ML estimates for known or invented materials (not simulated directly):

1. Ba5Ga5Ge (P-6m2, #187), migration of the barium interstitial, path: the easiest: ML-r2SCAN on a learned potential's paths migration energy 0.3 eV
2. SrCdO2 (Pnma, #62), at 300 K: ML-r²SCAN κL (isotopically pure) 5 W/(m·K)
3. Ag2TiSnS4 (Pmn21, #31): ML-r2SCAN+rVV10 direction-averaged phonon thermal conductivity of the isotopically pure crystal at 300 K from the Boltzmann transport equation with r2SCAN 0.6 W/(m·K)
4. diboron trisulfide (R-3, #148), neutral sulfur-site vacancy (V_S), S-rich: ML-r²SCAN formation energy E_f 2.7 eV